Estimates from a network trained on simulations for real and hypothetical materials (not calculations):

ML-DFT (r2SCAN) run on Na6BaO4 (P42/nmc) finished: DOS effective mass m*_DOS (holes) = 12.1 mₑ
ML-r²SCAN+U run on rhombohedral Ag6CaF8 (R-3, #148) finished: DOS effective mass m*_DOS (holes) = 24.0 mₑ
ML-DFT (r2SCAN) run on Ge2PdS6 (Ibam) finished: DOS effective mass m*_DOS (holes) = 2.89 mₑ
ML-r²SCAN+U run on Mn2CrAsO6 (P21/c) finished: DOS effective mass m*_DOS (holes) = 5.8 mₑ